Estimated by a model fitted to DFT

formula & symmetry & case & method & result \\
\hline
monoclinic ZrO2 & - & C atom at an interstitial site beside an I atom occupying an O site & ML-estimated HSE06 & binding energy of the complex formed via I_O(-1) + C_i(-2) → I_O–C_i(-3) 0.41 eV \\
InGaZnO4 & P2/m & Be on the In site next to a Sr_In substitution, an ordered alloy & ML-predicted HSE06 & neutral-state association energy 1.08 eV \\